Output of a DFT surrogate for possibly hypothetical materials (not simulated directly).

According to ML-HSE06, a (10-1) slab of ThZrF8 (#14) (from the bulk band edges) has an IP of 11.48 eV.
At the ML-r2SCAN on a learned potential's paths level, interstitial nitrogen (N_i) diffusion in ditungsten trinitride (#62) (path: the easiest) shows an Em of 1.15 eV.
At the ML-HSE06 level, LaGaI3Br (#14) shows a predicted band gap Eg of 3.03 eV.
According to ML-HSE06, the (110) surface of InSi3Po6SbIr2Ru2 (I-42d) (from the bulk band edges) has an IP of 4.69 eV.
According to ML-r2SCAN+rVV10, CaCl2·10H2O (#12) has a me* of 0.50 m₀.
According to ML-r2SCAN, LaNiRhP2 (#129) has an enthalpy of formation of -1.18 eV/atom.
According to ML-r2SCAN, Mn and Al on each other's sites in Ti4Mn3Al (#123) (charge: 0) has a swap energy ΔE_swap for two nearby atoms of 0.46 eV.
At the ML-r2SCAN+rVV10 level, the (010) surface of Y3NTe3 (Imm2) (from the bulk band edges) shows an IP of 4.97 eV.
At the ML-r2SCAN+rVV10 with HSE06 band edges level, monolayer α-In2Se3 (octahedral In down) supported on 1T-TaS2 (remark: this method failed a lab check) shows a barrier height ΦBn of 0.01 eV.
At the ML-r2SCAN+U level, Ba2Sm2YSc3Zn11 (C2) shows a bulk modulus K of 52 GPa.
According to ML-r2SCAN+rVV10 with HSE06 band edges, R-3m Sr2NBr (10-14) grown on Pm-3m RbHgF3 (100) has a valence band offset of Sr2NBr with respect to RbHgF3 of 1.55 eV.
According to ML-r2SCAN+rVV10, Sn and Se on each other's sites in Se3Sn5S12 (#230) (charge: 0) has a swap energy ΔE_swap for two nearby atoms of 1.27 eV.
At the ML-r2SCAN+rVV10 with HSE06 band edges level, monolayer arsenene on CoSi2(110) (remark: this method failed a lab check) shows a barrier height ΦBn of 0.74 eV.
At the ML-r2SCAN+rVV10 level, amorphous B65H20N15 at 2.428 g/cm³ (remark: a learned potential made the glass) shows a per-atom formation energy of -0.12 eV/atom.
According to ML-r2SCAN with HSE06 band edges, a film of Pt2Te3 on InAlAs2 (001) (remark: this method failed a lab check) has a barrier height ΦBn of 0.81 eV.
According to ML-r2SCAN, In and Ru on each other's sites in In8AgRu7 (P-6m2) (charge: 0) has a swap energy ΔE_swap for two nearby atoms of 0.99 eV.
At the ML-r2SCAN with HSE06 band edges level, potassium incorporated on the calcium sublattice (K_Ca) in Ca2Al2Hf2O9 (#60) (growth conditions most conducive to defect formation) (remark: further charges may be stable) shows a formation energy (EF = Eg/2) of 0.06 eV.
At the ML-r2SCAN with HSE06 band edges level, a film of MgAu on 6H-SiC (0001) (remark: this method failed a lab check) shows a barrier height ΦBn of 1.21 eV.
According to ML-r2SCAN, SrAg2SiF8 (P2/m) has a me* of 0.62 m₀.
At the ML-r2SCAN level, Y2CN2ClF3 (#14) (at a temperature of 300 K) shows an isotopically pure lattice thermal conductivity of 2.56 W/m·K.
At the ML-r2SCAN level, a dilute Hf solute in copper (#225) shows a ΔH_sol (elemental solute reference) of 0.60 eV.
At the ML-r2SCAN level, the a-HfO2/AlCd interface, with 4.5 interfacial O atoms per nm² (remark: a learned potential made the glass) shows an ideal work of separation with unrelaxed surfaces of 3.43 J/m².
At the ML-r2SCAN level, NbSb on amorphous SiO2 (remark: a learned potential made the glass; this method failed a lab check) shows an EWF of 4.48 eV.
At the ML-r2SCAN+rVV10 level, monolayer ZrS2 supported on Ag (100) shows a work of separation without relaxation of 0.88 J/m².